# ML estimates for possibly hypothetical materials (not first-principles results)

[ML-r2SCAN with HSE06 band edges] GaAgSeS (P1), N on S's site (remark: further charges may be stable): charge-state transition level (0/−1) referenced to the VBM = 0.4 eV
[ML-DFT-r2SCAN] SrFeAg₂Te₂F₂ (No. 99): estimated energy gap = 0.5 eV
[ML-r2SCAN+rVV10] K₂SnCl₆ (No. 14), (1 0 2)-oriented surface: surface energy γ = 0.2 J/m²
[ML-DFT-r2SCAN] Ag₃Sc (No. 59): resistivity ρ at 300 K = 16 μΩ·cm
[ML-r2SCAN+rVV10] tetragonal TeO₂(110)/TiSi₂(010) [Fddd] (remark: this method failed a lab check): ideal work of separation = 2.2 J/m²
[ML-r2SCAN with HSE06's shift] a-HfMgSrOxNy (Hf:Mg:Sr = 62:32:6, O:N = 94:6) (remark: a learned potential made the glass; this method failed a lab check): estimated Tauc band gap = 4.7 eV
[ML-r2SCAN+rVV10] PtSbSe (No. 12), neutral V_Pt center, Pt-rich conditions: formation enthalpy = 1.5 eV
[ML-r2SCAN with HSE06 band edges] P₄ON₆ (No. 58), As_O center (remark: further charges may be stable): charge-state transition level (0/−1) referenced to the VBM = 2.7 eV
[ML-r2SCAN+rVV10 with HSE06 band edges] cubic Fe(110)/monoclinic Lu₂SiO₅(201̄) (remark: this method failed a lab check): electron barrier height = 2.3 eV
[ML-r2SCAN on a learned potential's paths] Nb₃Ru (No. 223), migration of the Nb interstitial, path: the easiest: activation energy for migration = 0.2 eV
[ML-DFT-HSE06] SnV2O7 (Pa-3): estimated energy gap = 4.3 eV
[ML-r2SCAN+rVV10 with HSE06 band edges] WS₂ (No. 160), V_S center, in the growth environment that most promotes this defect (remark: further charges may be stable): E_form (EF at midgap) = 1.9 eV
[ML-DFT-r2SCAN] Y₂OS₂ (No. 14) (remark: without LO-TO splitting): highest-frequency Γ mode without LO–TO splitting = 513 cm^-1
[ML-DFT-r2SCAN] Y2Co2O3Se2 (I4/mmm), (112) surface: surface energy γ = 0.8 J/m²
[ML-DFT-HSE06] amorphous Si63La37 oxide (remark: a learned potential made the glass): estimated bandgap energy with band tails included = 5.8 eV
[ML-r2SCAN with HSE06 band edges] HfAl₃/O-terminated diamond(110) (remark: this method failed a lab check): electron barrier height = 3.0 eV
[ML-DFT-r2SCAN] MoGa5 (Cmce): unscreened plasma frequency = 3.6 eV
[an ML model of a dielectric-dependent hybrid with spin–orbit coupling] interface of Ba₀.₅Ca₀.₅Hf₀.₂₅Sn₀.₇₅O₃ with PbSn₀.₅Hf₀.₅O₃ (substrate: NdScO₃(001)) (remark: this method failed a lab check): band offset CBM(PbHf₀.₅Sn₀.₅O₃) − CBM(Ba₀.₅Ca₀.₅Hf₀.₂₅Sn₀.₇₅O₃) = -0.6 eV
[ML-DFT-r2SCAN] SrPtSiO₅ (No. 19), neutral V_O center, O-rich conditions: formation enthalpy = 2.2 eV
[ML-r2SCAN with HSE06 band edges] CsScMo₂O₈ (No. 164), In_Sc center (remark: further charges may be stable): charge-state transition level (0/−1) referenced to the VBM = 5.1 eV
[ML-HSE06 with spin–orbit coupling] interface of CdTe with MgTe₀.₈₇₅S₀.₁₂₅ (substrate: CdS₀.₂₅Te₀.₇₅(001)) (remark: this method failed a lab check): band offset VBM(CdTe) − VBM(MgS₀.₁₂₅Te₀.₈₇₅) = 0.8 eV
[an ML model of the study of a defect (r2SCAN+rVV10, against HSE06's band edges)] In₇GaAs₈ (No. 216), Pdᵢ center (remark: further charges may be stable): E_f(defect) at EF = (EV + EC)/2 for the most favorable chemical potentials = 1.5 eV
[ML-DFT-r2SCAN] LiAlCr₄S₈ (No. 216), T = 300 K: lattice contribution to thermal conductivity in the isotopically pure limit = 19 W/mK
[ML-DFT-r2SCAN] La3Zr on amorphous ZrO2 (remark: a learned potential made the glass): unrelaxed work of separation = 3.8 J/m²
[ML-DFT-r2SCAN] Au₄In (No. 87): estimated energy gap = 0.0 eV
[ML-r2SCAN+rVV10] ThInTe₂ (No. 160): modulus of elasticity in shear = 13 GPa
[ML-DFT-r2SCAN] a-As₁₈Si₂₁Te₆₁ (remark: a learned potential made the glass): zero-frequency dielectric constant = 15
[ML-DFT-r2SCAN] Ba₇Tc₄P (No. 8): bulk modulus = 18 GPa
[ML-DFT-r2SCAN] NaAg₅In (No. 119): unscreened plasma frequency = 6.2 eV
[ML-r2SCAN+rVV10] Tl₂CdSnTe₄ (No. 14), Cd–Tl antisite pair, charge: 0: formation energy of a pair of neighbouring anti-site defects = 1.0 eV
[ML-DFT-r2SCAN] Ru₄BeSiB₆ (No. 25): resistivity ρ at 300 K = 23 μΩ·cm
[ML-r2SCAN+rVV10] a-Sb₄₀Se₆Te₅₄ (remark: a learned potential made the glass): formation energy = 0.0 eV atom⁻¹